Approximate values from a learned model for possibly hypothetical materials (not first-principles results)

Compound  Space group  Theory  Result
Sc3FeO6  Cmc2_1  ML-r²SCAN and HSE06  reflectance below the gap 0.126
Ni2VPO7  Amm2  ML-r²SCAN  hydrostatic bulk modulus 134 GPa
Bi4GeS7  Cm  ML-r²SCAN  r2SCAN gap without the coupling 0.88 eV
K2NaY6Ag3Se8S4  P-1  ML-HSE06  predicted least direct gap with spin-orbit coupling 2.42 eV
PbBrF  P4/nmm  ML-r²SCAN  predicted least direct gap slope with log volume 2.28 eV
Zr5Ru4Au  P4/mmm  ML-r²SCAN  longitudinal sound speed 5.21 km/s
Ba4MgIn3  R3  ML-r²SCAN  resistivity times mean free path 50.8 ×10⁻¹⁶ Ω m²
SrCaAl4Sn4  P4/mmm  ML-r²SCAN  rms Fermi velocity 6.85 ×10⁵ m/s
YThZn17  R3m  ML-r²SCAN  least unscreened plasma energy over polarisations 3.92 eV
Sc2Ni3Cu  P6_3/mmc  ML-r²SCAN  highest plasma frequency 3.83 eV
Re4Si3  Pnma  ML-r²SCAN  isochoric specific heat at 298 K 0.186 J/(g K)
KNa7Sr2Br12  Cmcm  ML-r²SCAN  electron mass (along c) 0.36 m_e